## NiAl(110) in contact with C-terminated antiperovskite-type Ti₃AlC(001)
ML-r2SCAN+rVV10 results
remark: this method failed a lab check
Young–Dupré contact angle: 61 deg

## HY₂O₆ (#150), at a temperature of 300 K
ML-r2SCAN+U results
percentage contribution of four-phonon processes to the scattering of heat-carrying phonons: 12.6

## Mn₄TeCu₃ (#71)
ML-r2SCAN results
hydrostatic bulk modulus: 86 GPa

## Y8AuS4Se3 (R-3m)
ML-r2SCAN+rVV10 results
reflectivity for light of wavelength 450 nm: 28.0 %

## Er₅Si₃ contact to Si(100), with interfacial Al
ML-r2SCAN with HSE06 band edges results
remark: this method failed a lab check; 4f levels left out
barrier height ΦBp: 0.89 eV

## BiTa₃O₉ (#4)
ML-r2SCAN results
electron DOS effective mass: 2.48 mₑ

## Na₂Zn₁₇ (#166)
ML-r2SCAN results
localized surface plasmon resonance quality factor −ε1/ε2 at 633 nm: 0.59

## CaLa4Y (P4/mmm)
ML-r2SCAN results
ε2 at 633 nm: 19.5

## BaSr₃Bi₂Fe₂O₁₂ (#1)
ML-r2SCAN+U results
C44: 72.0 GPa

## Ca₄AsP₂ (#122)
ML-r2SCAN+rVV10 results
lowest plasmon excitation energy: 9.9 eV

## Al₂CTe (#122)
ML-r2SCAN results
maximum d33 over all directions: 1.3 pC/N

## Pr₂Zr₂V₂CO₁₄ (#1)
ML-r2SCAN results
electron DOS effective mass: 10.4 mₑ

## TiSi4Mo (F-43m)
ML-r2SCAN results
E_coh with spin-orbit coupling: 5.12 eV/atom

## MgScVIrPtRh (#123)
ML-r2SCAN results
optical absorption per unit volume of a small spherical particle in water between 400 and 700 nm: 13.1 μm²/μm³

## ReIrZn₃ (#123)
ML-r2SCAN results
magnitude of the spin polarization at the Fermi level: 2.4 %

## BeMgZn₃ (#63)
ML-r2SCAN results
C33: 150 GPa